# Predictions of a model fitted to DFT for known or invented materials (not calculations)

ML-r²SCAN run on ScBiCa2O6 (space group P21/c) finished: electronic permittivity = 4.45